| formula | space group | system | functional | remark | result |
|---|---|---|---|---|---|
| CdP2 | I4122 | N on P's site, in the growth that favours it most | ML-r2SCAN with HSE06 band edges | further charges may be stable | energy of defect formation with the Fermi level at the gap centre 1.86 eV |
| NbNi$_3$ on top of O-terminated diamond(001) | - | - | ML-r2SCAN with HSE06 band edges | this method failed a lab check | n-SBH 3.28 eV |
| rhombohedral Hf$_3$TiSiO$_{10}$(11$\bar{2}$0) | R3m | from the bulk band edges | ML-r2SCAN | - | ionisation energy 7.39 eV |
| trigonal Ba$_2$Mn$_2$In$_{10}$FeRh$_5$(10$\bar{1}$4) | P3$_1$21 | - | ML-r2SCAN | - | surface energy σ 0.96 J/m^2 |
| orthorhombic AuSeBr | Pnma | - | ML-r2SCAN+rVV10 | - | CBM effective mass 0.52 m0 |
| monoclinic NaLi$_2$ICl$_2$O$_9$ | C2/c | - | ML-HSE06 | - | optical permittivity ε$_{opt}$ 2.55 |
| monoclinic BaAg$_2$Si$_9$(001) | C2/c | from the bulk band edges | ML-HSE06 | - | ionisation energy 4.15 eV |
| Ag$_3$Ru on a-SiO$_2$ | - | - | ML-r2SCAN | a learned potential made the glass | work of separation with slabs frozen at the interface geometry 0.17 J/m^2 |